Estimated by a model fitted to DFT

ML-predicted HSE06 run on zinc-blende SiC, Sc at a site normally held by C adjacent to the O_Si substitutional defect finished: energy lowering upon pairing, O_Si(+1) + Sc_C(0) → O_Si–Sc_C(+1) = 3.55 eV